Values estimated by a neural network for materials that may not exist.

| crystal | space group | system | functional | ionization potential (IP) [eV] |
|---|---|---|---|---|
| FeTa3N6 | R-3 | (21-34) surface, from the bulk band edges | ML-HSE06 | 5.9 |
| KSbF6 | R-3 | (14-50) surface, from the bulk band edges | ML-HSE06 | 11.6 |
| Ba2ZnNiO3S | P4/nmm | (001) surface, from the bulk band edges | ML-r²SCAN | 2.7 |
| AlLaO3 | R-3c | (10-14) surface plane, from the bulk band edges | ML-HSE06 | 7.5 |
| RhPbTeO6 | P-31c | (10-13) surface plane, from the bulk band edges | ML-HSE06 | 6.5 |
| CdAl3Sb5 | Cmm2 | (310) surface, from the bulk band edges | ML-r²SCAN | 4.9 |
| HfNa2S3 | C2/m | (100) surface plane, from the bulk band edges | ML-HSE06 | 5.4 |
| HgCu2SiS2Se2 | C2 | (101) surface plane, from the bulk band edges | ML-r²SCAN+rVV10 | 5.3 |